# Machine-learning estimates for real and hypothetical materials (not calculations)

formula, symmetry, method, remark, result
Cs6Dy21S34Cl, C2/m, ML-r2SCAN+rVV10, -, hole mass 2.68 m_0
amorphous Al0.5Hf0.5O1.5N0.17 on Ge, -, ML-r2SCAN with hybrid band edges, a learned potential made the glass; this method failed a lab check, conduction band offset (insulator relative to the semiconductor) 2.58 eV